* YSbO3 (No. 14): ML-r2SCAN meta-GGA low-frequency dielectric constant 12.2
* Ti3IrO (No. 63), (131) slab: ML-r2SCAN+rVV10 E_surf 2.38 J m-2
* amorphous B0.8Mg0.2O1.4 on GaN: ML-r2SCAN with hybrid band edges (remark: a learned potential made the glass; this method failed a lab check) CBO (insulator minus the semiconductor) 4.16 eV
* TiIn4SiN8 (Cmmm): ML-r2SCAN meta-GGA shear modulus of elasticity 81 GPa
* Ba6Ca7CrSi3Ni12 (No. 160): ML-r2SCAN meta-GGA enthalpy of formation -0.21 eV per atom
* Al0.1875Ga0.8125N/In0.3125Al0.625Ga0.0625N interface, (0001) orientation, at the in-plane lattice constant of GaN: ML-HSE06 + spin-orbit coupling (remark: this method failed a lab check) barrier height for holes going from the first layer to the second layer -0.15 eV
* Y4As3 (No. 220), (100) slab: ML-r2SCAN meta-GGA E_surf 1.06 J m-2
* SbSe2 (No. 12), (31-1) slab: ML-r2SCAN+rVV10 E_surf 0.31 J m-2
* amorphous 47Y2O3·28La2O3·25P2O5: ML-r2SCAN+rVV10 (remark: a learned potential made the glass) ΔE_form -3.55 eV per atom
* NH4(H3PS4)(H2PS4) (No. 147): ML-r2SCAN+rVV10 hole effective mass 4.1 mₑ
* BiCo2GaO5 (No. 29): ML-r2SCAN+U bulk elastic modulus 108 GPa
* Pd4Ag3Zn (No. 166): ML-PBEsol + spin-orbit coupling electron-phonon resistivity at 300 K 3.77 μΩ cm
* CoGa3 (No. 194), (10-10) slab: ML-r2SCAN meta-GGA E_surf 0.92 J m-2
* C6H15BrB3NaO3 (No. 159): ML-r2SCAN+rVV10 hole effective mass 16.9 mₑ
* ZnAl2O4 (No. 227), (211) slab: ML-r2SCAN+rVV10 valence band maximum below the vacuum level 6.04 eV
* monolayer ZrNCl on Pd(111): ML-r2SCAN+rVV10 unrelaxed work of adhesion 0.49 J m-2